Estimates, from a fitted model

Table. ML-estimated highest optical mode frequency [cm⁻¹].
EuNO₄ is 1272
O₃SmYb is 608
NdO₈P₂Tm is 1086
Ag₃Cl (P3̄1m) is 170
Li₀.₄Mo₀.₉W₀.₁O₃ is 1014
CdMoO₆Sr₂ is 805
BaMn₃O₂₇Sr₆Te₇ is 757
ErO3Zn is 653
NbO₈P₂Rb is 1237
LiCrW2O8 is 920
V0.1Ge0.9O2 (P42/mnm) is 890
GdRhTe₄ is 204
AuPSe is 443
GaH₄Li is 1901
Na₀.₀₃Ag₀.₉₇AuF₆ is 546
C₄Cr₂Pt (Fd3̄m) is 1178